ML estimates for materials that may not exist (not calculations):

According to ML-r2SCAN on a learned potential's paths, interstitial nickel ($\mathrm{Ni_{i}}$) diffusion in cubic AlZrNi$_2$ in No. 225 (path: the easiest) has an E$_m$ of 0.18 eV.
According to ML-r2SCAN on a learned potential's paths, O migration by the vacancy mechanism in SbPO4 in I41/amd (charge: -2, path: the easiest) has an E$_m$ of 0.58 eV.
According to ML-r2SCAN on a learned potential's paths, nitrogen diffusion via vacancies in monoclinic In$_2$Ca$_3$N$_4$ in No. 15 (ion charge: -3, path: the easiest) has an E$_m$ of 1.17 eV.
According to ML-r2SCAN on a learned potential's paths, Cu migration by the vacancy mechanism in CuSiSe2 in I-42d (charge: 1, path: the easiest) has an E$_m$ of 0.61 eV.
At the ML-HSE06 on a learned potential's paths level, O migration by the vacancy mechanism in Ac3YO6 in Ia-3 (charge: -2, path: the easiest) shows an E$_m$ of 0.77 eV.
According to ML-HSE06 on a learned potential's paths, interstitial zinc ($\mathrm{Zn_{i}}$) diffusion in monoclinic Zn$_2$Ge$_2$AsP$_3$ in No. 5 (ion charge: 2, path: the easiest) has an E$_m$ of 0.42 eV.
At the ML-HSE06 on a learned potential's paths level, interstitial tellurium ($\mathrm{Te_{i}}$) diffusion in tetragonal ZnBeTe$_2$ in No. 115 (path: the easiest) shows an E$_m$ of 0.16 eV.
At the ML-r2SCAN on a learned potential's paths level, germanium diffusion via vacancies in hexagonal SrGe$_2$ in No. 194 (path: the easiest) shows an E$_m$ of 0.53 eV.
At the ML-r2SCAN on a learned potential's paths level, zinc diffusion via vacancies in cubic Zn$_3$Fe in No. 221 (path: the easiest) shows an E$_m$ of 0.45 eV.
According to ML-r2SCAN on a learned potential's paths, Pd migration by the vacancy mechanism in PdBi2 in Fm-3m (path: the easiest) has an E$_m$ of 1.21 eV.
According to ML-r2SCAN on a learned potential's paths, Ir migration by the interstitial mechanism in MgFeIr2 in P4/mmm (path: the easiest) has an E$_m$ of 0.57 eV.
According to ML-r2SCAN on a learned potential's paths, S migration by the interstitial mechanism in Mn2TiS6 in P-3m1 (path: the easiest) has an E$_m$ of 0.62 eV.
According to ML-r2SCAN on a learned potential's paths, boron diffusion via vacancies in orthorhombic CrTaB in No. 62 (path: the easiest) has an E$_m$ of 2.75 eV.
At the ML-HSE06 on a learned potential's paths level, interstitial magnesium ($\mathrm{Mg_{i}}$) diffusion in monoclinic V$_2$MgO$_6$ in No. 12 (ion charge: 2, path: the easiest) shows an E$_m$ of 0.57 eV.
At the ML-HSE06 on a learned potential's paths level, cadmium diffusion via vacancies in cubic Cd$_4$TeS$_3$ in No. 215 (ion charge: 2, path: the easiest) shows an E$_m$ of 0.78 eV.
According to ML-r2SCAN+rVV10 on a learned potential's paths, interstitial yttrium ($\mathrm{Y_{i}}$) diffusion in orthorhombic Y$_2$S$_3$ in No. 70 (ion charge: 3, path: the easiest) has an E$_m$ of 2.16 eV.
According to ML-HSE06 on a learned potential's paths, strontium diffusion via vacancies in hexagonal SnSrSi$_3$O$_9$ in No. 188 (ion charge: 2, path: the easiest) has an E$_m$ of 1.81 eV.
According to ML-HSE06 on a learned potential's paths, strontium diffusion via vacancies in orthorhombic Bi$_2$SrO$_4$ in No. 62 (ion charge: 2, path: the easiest) has an E$_m$ of 1.23 eV.
According to ML-HSE06 on a learned potential's paths, interstitial copper ($\mathrm{Cu_{i}}$) diffusion in tetragonal GaInCu$_2$Se$_4$ in No. 82 (ion charge: 1, path: the easiest) has an E$_m$ of 0.16 eV.
At the ML-r2SCAN on a learned potential's paths level, carbon diffusion via vacancies in trigonal In$_2$Hf$_4$CP in No. 164 (path: the easiest) shows an E$_m$ of 3.52 eV.
According to ML-r2SCAN on a learned potential's paths, interstitial zinc ($\mathrm{Zn_{i}}$) diffusion in orthorhombic Zn$_2$VTi$_3$ in No. 65 (path: the easiest) has an E$_m$ of 0.22 eV.
According to ML-HSE06 on a learned potential's paths, Na migration by the vacancy mechanism in Na2In2(SeO3)3F2 in Cm (charge: 1, path: the easiest) has an E$_m$ of 0.67 eV.
According to ML-r2SCAN on a learned potential's paths, nitrogen diffusion via vacancies in monoclinic C$_{11}$H$_9$ClN$_2$O$_2$ in No. 10 (ion charge: 2, path: the easiest) has an E$_m$ of 1.07 eV.
According to ML-r2SCAN+rVV10 on a learned potential's paths, interstitial antimony ($\mathrm{Sb_{i}}$) diffusion in cubic In$_3$TlSb$_4$ in No. 216 (path: the easiest) has an E$_m$ of 0.40 eV.